Machine-learning estimates, not calculations

Mo2C(101)/SrMg2N2(0001) junction by ML-estimated r2SCAN+rVV10 (remark: this method failed a lab check: work of separation) → interfacial work of separation 2.59 J/m²
YGa2(10-11)/ZnCl2(100) junction by ML-estimated r2SCAN+rVV10 (remark: this method failed a lab check: work of separation) → interfacial work of separation 0.95 J/m²
Pmn21 Cu3PSe4(010) on Fdd2 PdF4(110) by ML-estimated r2SCAN+rVV10 → interfacial work of separation 1.02 J/m²
Sr(001) deposited on CrB-type NbB(111) by ML-estimated r2SCAN+rVV10 (remark: this method has passed no lab check, and failed one on pairs that react) → interfacial work of separation 1.75 J/m²
FeAs2(101)/orthorhombic BaTiO3(100) junction by ML-estimated r2SCAN+rVV10 → interfacial work of separation 1.23 J/m²
Ni2B(101)/TiB2(10-12) junction by ML-estimated r2SCAN+rVV10 → interfacial work of separation 4.5 J/m²
P-3m1 Ag2BaS2(10-11) on P63/mmc Na3P(0001) by ML-estimated r2SCAN+rVV10 → interfacial work of separation 0.78 J/m²
MgAg(100)/GaSe(0001) [P63/mmc] junction by ML-estimated r2SCAN+rVV10 (remark: this method failed a lab check: work of separation) → interfacial work of separation 0.53 J/m²
Ti3O(0001)/LuMg(111) junction by ML-estimated r2SCAN+rVV10 → interfacial work of separation 3.23 J/m²
Si(111)/KErTe2(0001) junction by ML-estimated r2SCAN+rVV10 → interfacial work of separation 0.36 J/m²
La(111) on WB(110) (α-MoB structure) by ML-estimated r2SCAN+rVV10 (remark: this method has passed no lab check, and failed one on pairs that react) → interfacial work of separation 3.12 J/m²
Fd-3m C(110) on Fm-3m CeO2(111) by ML-estimated r2SCAN+rVV10 → interfacial work of separation 1.46 J/m²